| Formula | Symmetry | Theory | Reflectance (633 nm) [%] |
|---|---|---|---|
| Ga4Ta2Y | I4/mmm | ML-r2SCAN | 47.5 |
| Pt3RhSi2 | P-4m2 | ML-r2SCAN | 53.0 |
| Ag2Ca2Ir | I4/mmm | ML-r2SCAN | 63.2 |
| Al4IrLa2Pt3 | P31m | ML-r2SCAN | 54.1 |
| Al14Mg13 | Im-3m | ML-r2SCAN | 87.7 |
| Bi2O7Os2 | P4/m | ML-r2SCAN | 29.4 |
| GaSbSi | P-3m1 | ML-r2SCAN+rVV10 | 42.0 |
| CGa2Ru2Y2 | C2/m | ML-r2SCAN | 48.5 |
| Cu4Ga4Pd | I4/mmm | ML-r2SCAN | 72.2 |
| AuGaGe2Sr | I-4m2 | ML-r2SCAN | 54.0 |
| FGeY | Cmcm | ML-r2SCAN | 42.1 |
| ordered Cd0.0625Zn0.9375 | P-6m2 | ML-r2SCAN | 78.4 |
| Pt6Sb4Sr | P-6m2 | ML-r2SCAN | 50.3 |
| Au9Ga3Ni2RhTi4 | R-3m | ML-r2SCAN | 54.3 |
| Mg8NiPt6SnZn5 | P4mm | ML-r2SCAN | 70.6 |
| Al3ErPd2 | P6/mmm | ML-r2SCAN | 53.1 |
| Fe3Ir2Li3 | Immm | ML-r2SCAN | 57.7 |
| AsFe4Ge | P-62m | ML-r2SCAN | 57.9 |
| Ga8Pt | Pmmn | ML-r2SCAN | 76.4 |
| HfPd2Pt5 | Fmmm | ML-r2SCAN | 66.5 |
| Nb4S4Si | I4/mcm | ML-r2SCAN | 44.7 |
| SrIrAl3 | P21/m | ML-r2SCAN | 58.7 |
| ordered AlSi0.25Sn0.75Pt5 | P4/mmm | ML-r2SCAN | 61.2 |
| CCrInPr2 | P4/mmm | ML-r2SCAN | 50.8 |